Surrogate-model predictions

| Compound | Functional | Remark | Work of separation per unit area [J m-2] |
|---|---|---|---|
| P63/mmc Hf2S(10-10) on Pm-3m ScPt3(111) | surrogate r2SCAN+rVV10 | - | 3.12 |
| Na2O (110) (Fm-3m) covered by TaN (100) (Fm-3m) | surrogate r2SCAN+rVV10 | this method failed a lab check: work of separation | 1.52 |